Surrogate-model predictions

carborundum [#216], magnesium hopping between interstitial positions, 3C, charge state +2
functional: estimated HSE06 hybrid DFT
migration barrier: 2.57 eV

CdTe [F-43m], Ge migration by the vacancy mechanism, zinc-blende, on Cd's site, paired with a vacancy of Cd, charge 0
functional: ML-estimated HSE06 hybrid DFT
migration barrier: 1.88 eV

zirconium oxide [#14], vanadium hopping between interstitial positions, monoclinic, charge state +3
functional: surrogate r2SCAN meta-GGA
migration barrier: 2.4 eV

elemental silicon [#227], gallium hopping between interstitial positions, diamond-cubic, charge state 0
functional: surrogate r2SCAN meta-GGA
migration barrier: 1.17 eV